ML-r²SCAN gives V4Mo3Ni (P4/mmm, No. 123) a shear elastic modulus of 78 GPa. ML-r²SCAN predicts that amorphous SiO2/HfO2 with an oxide layer of 50% Tl and 50% Sn (remark: a learned potential made the glass; this method failed a lab check; the HfO2 is largely crystalline) has a Vt shift of -0.67 V. ML-r²SCAN gives Cr at infinite dilution in In (I4/mmm, No. 139) a dissolution energy from the elemental solute of 0.8 eV. an ML model of the study of a defect (r2SCAN, against HSE06's band edges) gives Na_i in BaSrTi2O6 (R3m, No. 160) (remark: further charges may be stable) a ΔHf of the defect at EF = E_VBM + Eg/2 in its most favorable growth limit of 1.6 eV. ML-HSE06 predicts that Cs3Rb2KBr6 (C2/m, No. 12) has an estimated Eg of 5.5 eV. ML-r²SCAN predicts that SrCaMg2In4 (R-3m) has a shear elastic modulus of 20 GPa. ML-r2SCAN+rVV10 gives tetragonal cadmium diarsenide (110) on a layered lithium niobite (0001) substrate (remark: this method failed a lab check) a W_sep of 1.1 J/m2. ML-r²SCAN gives MgCu2Au10 (Fmmm, No. 69) an unscreened plasma frequency of 6.9 eV. ML-r²SCAN gives La2Zr2W2O13 (C2/m, No. 12) a shear elastic modulus of 46 GPa. ML-r2SCAN+U+rVV10 predicts that In2Cu2Br7 (Cm, No. 8) has an electron band mass of 2.3 mₑ. ML-r²SCAN gives V_Zn⁰ in Sc2Zn3 (P6_3/mmc, No. 194) (in the zinc-rich limit) an E_form of 1.6 eV. ML-r²SCAN gives NiCo2AsO6 (R3, No. 146) a compression modulus of 206 GPa.